crystal  theory  remark  ideal work of separation [J m⁻²]
Pd(111) on PdSi(111) (MnP structure)  ML-r²SCAN+rVV10  this method failed a lab check  3.79
Rh (001) deposited on Pt2Si (112)  ML-r²SCAN+rVV10  this method failed a lab check  4.08
Ru (0001) deposited on V2C (110)  ML-r²SCAN+rVV10  this method failed a lab check  4.85
Bi (0001) deposited on TaN-terminated Ta2N (−12−11)  ML-r²SCAN+rVV10  this method failed a lab check  1.52
Ga(010) on LiCl(001) (rock salt structure)  ML-r²SCAN+rVV10  this method failed a lab check  0.19
NiAl (110) deposited on CdF2 (110)  ML-r²SCAN+rVV10  this method failed a lab check  1.37
Cu (001) deposited on SrVO3 (110)  ML-r²SCAN+rVV10  this method failed a lab check  1.14
TiN(001) on MoSi2(101) (molybdenum disilicide structure)  ML-r²SCAN+rVV10  this method failed a lab check  1.85
Pb(001) on IrSi(010) (MnP structure)  ML-r²SCAN+rVV10  this method failed a lab check  1.76
Ga (010) deposited on PtSi (011)  ML-r²SCAN+rVV10  this method failed a lab check  2.07
Pb (111) deposited on Ta2Si (101)  ML-r²SCAN+rVV10  this method failed a lab check  2.03
CuAu (101) deposited on BeO (11−20)  ML-r²SCAN+rVV10  this method failed a lab check  0.59
Ag (111) deposited on Ga-terminated Ti2GaC (0001)  ML-r²SCAN+rVV10  this method failed a lab check  2.22
La (111) deposited on anatase-structured TiO2 (001)  ML-r²SCAN+rVV10  this method failed a lab check  2.50
Ga (010) deposited on La2SiO5 (−101)  ML-r²SCAN+rVV10  this method failed a lab check  0.84
Y (0001) deposited on NbO (110)  ML-r²SCAN+rVV10  this method failed a lab check  3.25